# Properties predicted by machine learning for known or invented materials

ML-r²SCAN run on monoclinic As3HfO6 (C2/m, monoclinic) finished: volume = 16.4 Å³ per atom
ML-r2SCAN+rVV10 run on PtAu2Sn4 (R-3m) finished: volume = 22.5 Å³ per atom
ML-HSEsol run on monoclinic In4NSb3 (P21, monoclinic) finished: volume = 28.9 Å³ per atom
ML-r²SCAN run on monoclinic N4Nb2TaTi (P2/m, monoclinic) finished: volume = 10.4 Å³ per atom
ML-r²SCAN run on BaRh2In2 (Fddd) finished: volume = 25.1 Å³ per atom
ML-r2SCAN+rVV10 run on monoclinic Ba12Pd5Rh (C2/m, monoclinic) finished: volume = 44.4 Å³ per atom
ML-r²SCAN run on cubic Nb2VW (Fm-3m, cubic) finished: volume = 16.6 Å³ per atom
ML-vdW-DF3-opt2 run on ZnMnSeS (R3m) finished: volume = 21.7 Å³ per atom
ML-r²SCAN run on Ac3AsSe3 (R3c) finished: volume = 29.8 Å³ per atom
ML-r²SCAN run on hexagonal Au10Ni9Pd12Sr3 (P6/mmm, hexagonal) finished: volume = 16.6 Å³ per atom
ML-r²SCAN run on orthorhombic Au4CHf7Hg2Se2 (Cmmm, orthorhombic) finished: volume = 19.5 Å³ per atom
ML-r²SCAN run on tetragonal Au2La2Y (P4/mbm, tetragonal) finished: volume = 28.4 Å³ per atom